Properties predicted by machine learning for possibly hypothetical materials (not simulated directly):

ML-r2SCAN predicts that the B_Ru–Ru_B double antisite in RuB4 (Pnnm, orthorhombic) (charge: 0) has an energy cost of swapping two nearby atoms of 4.1 eV. ML-PBEsol predicts that Ba3Pd2Au3 (Cmcm, orthorhombic) has a room-temperature resistivity of 46 μΩ·cm. ML-r²SCAN+rVV10 gives Rb9Na6Ag5Se10 (I4cm, tetragonal) an electron band mass of 0.4 m_e. ML-r²SCAN+rVV10 gives Cs2PaI2Cl4 (I4/mmm) a heat of formation of -2.1 eV atom⁻¹. ML-r2SCAN gives Ti2Ta3Ni13Te2 (Pm, monoclinic) a room-temperature resistivity of 71 μΩ·cm. ML-r2SCAN gives NaAl(AsO4)F (P63/m, hexagonal) an electron band mass of 0.5 m_e. ML-r2SCAN gives a (01-12)-oriented AsRhO2 surface (R-3m, rhombohedral) a work function of 4.7 eV. ML-r²SCAN+U gives SrYCr2PO10 (C2) a heat of formation of -2.7 eV atom⁻¹.